Formula & Functional & Remark & Schottky barrier Φ_n [eV] \\
\hline
trigonal CaZn2As2 (10-11) covered by NaCl-type GdSb (100) & ML-r2SCAN+rVV10 with HSE06 band edges & this method failed a lab check; 4f levels left out & 1.03 \\
P63/mmc La(0001) on F-43m AlSb(100) & ML-r2SCAN+rVV10 with HSE06 band edges & this method failed a lab check & 0.78 \\
monoclinic As2Te3 (001) covered by face-centered cubic Pt (111) & ML-r2SCAN+rVV10 with HSE06 band edges & this method failed a lab check & 0.24 \\
β-BaO2H2 (001) covered by hexagonal ZrNi3 (0001) & ML-r2SCAN+rVV10 with HSE06 band edges & this method failed a lab check & 2.04 \\
cubic LaAlO3 (110) covered by tetragonal MnGa (110) & ML-r2SCAN+rVV10 with HSE06 band edges & this method failed a lab check & 0.90 \\
monoclinic Ga4GeO8 (20-1) covered by α-Co2Si (100) & ML-r2SCAN+rVV10 with HSE06 band edges & this method failed a lab check & 0.19 \\
Pmmn Cu3Ge(001) on I41/amd GdVO4(100) & ML-r2SCAN+rVV10 with HSE06 band edges & this method failed a lab check; 4f levels left out & 0.47 \\
rhombohedral MgAl2Se4 (0001) covered by rhombohedral Sb (0001), lattice match 2 & ML-r2SCAN+rVV10 with HSE06 band edges & this method failed a lab check & 0.75 \\
I4/mmm In(001) on P42/mbc PdSe(001) & ML-r2SCAN+rVV10 with HSE06 band edges & this method failed a lab check & 0.06 \\
P-421c Pd4S(110) on R-3 CrI3(0001) & ML-r2SCAN+rVV10 with HSE06 band edges & this method failed a lab check & 0.58 \\
Cmc21 MoP2(111) on P-3m1 SrZn2P2(0001) & ML-r2SCAN+rVV10 with HSE06 band edges & this method failed a lab check & 0.81 \\
orthorhombic Ag2SO4 (011) covered by body-centered cubic Mo (100) & ML-r2SCAN+rVV10 with HSE06 band edges & this method failed a lab check & 0.70 \\
Cmcm CrB(010) on P63/mmc Al5C3N(0001) & ML-r2SCAN+rVV10 with HSE06 band edges & this method failed a lab check & 0.59 \\
K2NiF4-type Ba2ZrS4 (001) covered by cubic RuAl (110) & ML-r2SCAN+rVV10 with HSE06 band edges & this method failed a lab check & -0.79 \\
rhombohedral LaAlO3 (11-20) covered by rhombohedral PdCoO2 (01-12) & ML-r2SCAN+rVV10 with HSE06 band edges & this method failed a lab check & 2.10 \\
orthorhombic Si2N2O (110) covered by D8m W5Si3 (100) & ML-r2SCAN+rVV10 with HSE06 band edges & this method failed a lab check & 3.75 \\